## Y23MgFeSi7 (P1)
ML-DFT (r2SCAN) results
ωp: 0.96 eV

## Sc6SnBi5 (C2/m)
ML-r2SCAN+rVV10 results
ωp: 3.01 eV

## Ni2PdZn3 (P-31m)
ML-DFT (r2SCAN) results
ωp: 5.86 eV

## Mg4Ga3Sn2Ru9 (Iba2)
ML-DFT (r2SCAN) results
ωp: 4.17 eV

## Ba2LaErTe4 (P1)
ML-r2SCAN+rVV10 results
ωp: 3.26 eV

## CrMn2SbN (P4/mmm)
ML-DFT (r2SCAN) results
ωp: 3.10 eV

## YCo4Ge3 (P4/mmm)
ML-r2SCAN, from the Fermi surface results
mean plasma energy ħω_p: 3.60 eV

## MnNiPtRh5 (Immm)
ML-DFT (r2SCAN) results
ωp: 4.19 eV

## Sn5VRh6 (Immm)
ML-DFT (r2SCAN) results
ωp: 2.58 eV

## AlW4S8 (F-43m)
ML-DFT (r2SCAN) results
ωp: 1.10 eV

## NbScN (I4/mmm)
ML-r2SCAN+rVV10 results
ωp: 4.21 eV

## Sr2Cu3In6 (P-62m)
ML-DFT (r2SCAN) results
ωp: 3.96 eV